Ti$_9$Si$_3$NiSe$_{12}$ (R3m, no. 160)
functional: ML-r2SCAN
θ$_{CW}$: 38 K

NiInTlO$_4$ (R3m, no. 160)
functional: ML-r2SCAN+U
θ$_{CW}$: -76 K